Machine-learning estimates, not calculations

hexagonal NbN (10-12)/Y3Ge5 (001) interface; estimated r²SCAN+rVV10; work of separation 3.25 J/m²
Ta2Si (101)/Fe3C (110) interface; estimated r²SCAN+rVV10; work of separation 3.95 J/m²
ZnSnF6 (01-12)/CaS (100) interface; estimated r²SCAN+rVV10; work of separation 0.49 J/m²
ZrRu (110)/RuAl2 (001) interface; estimated r²SCAN+rVV10 (remark: this method failed a lab check: work of separation); work of separation 3.84 J/m²
YIr2 (100)/TiGa3 (112) interface; estimated r²SCAN+rVV10; work of separation 3.75 J/m²
Pm-3n Nb3Pt(110) on R-3m RbLuO2(10-14); estimated r²SCAN+rVV10 (remark: this method failed a lab check: work of separation); work of separation 1.57 J/m²
MnPd (001)/LaMg (100) interface; estimated r²SCAN+rVV10; work of separation 2.85 J/m²
Ir4Si5 (001)/Y3Ge5 (011) interface; estimated r²SCAN+rVV10; work of separation 2.56 J/m²
PdS (001)/SnTe (100) interface; estimated r²SCAN+rVV10; work of separation 1.01 J/m²
film of Ca (111) on Ga2O3 (11−20) (corundum structure); estimated r²SCAN+rVV10 (remark: this method failed a lab check: a work of adhesion's change between two substrates); work of separation 3 J/m²
Au (100)/PtSi (100) interface; estimated r²SCAN+rVV10; work of separation 2.69 J/m²
P42/mnm IrO2(101) on P63/mmc Mo2GaC(0001); estimated r²SCAN+rVV10; work of separation 5.1 J/m²
YRh2 (100)/CaTiO3 (010) interface; estimated r²SCAN+rVV10 (remark: this method failed a lab check: work of separation); work of separation 2.21 J/m²
P63/mmc Ti(0001) on Pnnm Pd2B(101); estimated r²SCAN+rVV10; work of separation 4.67 J/m²
Pm-3n V3Sb(110) on P-6m2 LiPd(10-10); estimated r²SCAN+rVV10; work of separation 4.14 J/m²
AgMg(110) on LiYF4(101) (scheelite structure); estimated r²SCAN+rVV10 (remark: this method failed a lab check: a work of adhesion's change between two substrates); work of separation 0.54 J/m²